Learned estimates of DFT results for possibly hypothetical materials (not simulated directly)

B-terminated Ta₂B(001)–Os(0001) interface by ML-r2SCAN+rVV10 (remark: this method failed a lab check) → ideal work of separation (W_sep) 5.6 J m⁻²
Cd₃Ge₄Mo₆Rh₁₅ [C2/m, monoclinic] by ML-LDA → G-modulus 102 GPa
C5A3 (Al₆Ca₅O₁₄) by ML-r²SCAN → formation energy per atom -3.3 eV/atom
AgBi₂RbSn [P-3m1, trigonal] by ML-r²SCAN → estimated VBM–CBM gap 0.0 eV
Ge/Si₁₋ₓGeₓ (x = 0.21875) heterojunction, coherently strained to (001)-oriented Ge by ML-HSE06+SOC (remark: this method failed a lab check) → valence band lineup (Ge measured from Si₀.₇₈₁₂₅Ge₀.₂₁₈₇₅) 0.4 eV
As₂BaNiO₇ [P-1, triclinic] by ML-HSE → optical dielectric constant 3.1
Ag₂Cu₂O₅Se [P2₁, monoclinic] by ML-r2SCAN+rVV10 → G-modulus 17 GPa
Pt₂V [Immm, orthorhombic], v_Pt⁰, Pt-rich by ML-r²SCAN → formation energy E_f 2.3 eV